Estimates, from a fitted model

# ML-estimated highest zone-center phonon frequency [wavenumbers]; ML-estimated heat conductivity [W/(m K)]; ML-estimated mean atomic volume [Å³]; ML-estimated Debye temperature [kelvins]; ML-estimated formation enthalpy [eV/atom]
InCrCl3 316, 0.8, 25, 172, -1.23
AgMoSb2 240, 11, 21, 240, -0.06
CrO2Rb 565, 3.7, 13.1, 461, -2.09
AgC2LiO2 1714, 1.9, 12.3, 292, -0.87
Cs2PdRh3Br13 283, 0.64, 31, 120, -0.91
FeCr2S3.4Te0.6 378, 2.3, 17.9, 338, -0.69
ClCoO6S2Sm 1057, 2.1, 15.0, 330, -1.96
Ge0.88Sn0.12O2 906, 18, 10.5, 583, -1.94
La2C2.881Si0.05 1230, 2.9, 17.3, 348, -0.35
Ni2Se3O8 860, 3.1, 12.8, 372, -1.04
K4Te3 172, 0.8, 40, 155, -1.05
Tl3V2I9 223, 0.45, 37, 102, -0.63
hexagonal LiRhSe2 (P-6m2, hexagonal) 303, 2.9, 17.9, 268, -0.81
F4STl6 306, 0.58, 23, 117, -1.37
SbAs0.8Bi0.2 182, 2.7, 27, 207, -0.06
O2PdRb2 505, 2.2, 18.3, 272, -1.21
AlCsF5K 659, 1.2, 17.7, 265, -3.54
HIn2NO3S 2107, 2.5, 14.3, 293, -1.11
Mo0.98Mn0.02S2 463, 69, 17.6, 307, -0.98
I2O7 910, 5.6, 14.4, 275, -0.14
Bi2Se0.63Te2.37 142, 1.1, 33, 164, -0.19
LiAsSn 320, 2.7, 22, 256, -0.39
CrLa3O6S3W 728, 2.3, 15.5, 345, -2.75
Ca2O4Te 711, 2.1, 15.7, 338, -2.53